Crystal & Functional & Remark & Result \\
\hline
β-Al$_{0.75}$In$_{0.5}$Ga$_{0.75}$O$_{3}$–β-Al$_{1.5}$In$_{0.25}$Ga$_{0.25}$O$_{3}$ heterointerface grown on β-Ga$_{2}$O$_{3}$(010) & an ML model of a dielectric-dependent hybrid + spin-orbit coupling & this method failed a lab check & VBM of β-Al$_{0.75}$In$_{0.5}$Ga$_{0.75}$O$_{3}$ relative to β-Al$_{1.5}$In$_{0.25}$Ga$_{0.25}$O$_{3}$ 0.23 eV \\
β-Al$_{1.25}$Ga$_{0.75}$O$_{3}$–β-Ga$_{2}$O$_{3}$ heterointerface grown on β-Ga$_{2}$O$_{3}$(−201) & an ML model of a dielectric-dependent hybrid + spin-orbit coupling & this method failed a lab check & VBM of β-Al$_{1.25}$Ga$_{0.75}$O$_{3}$ relative to β-Ga$_{2}$O$_{3}$ -0.26 eV \\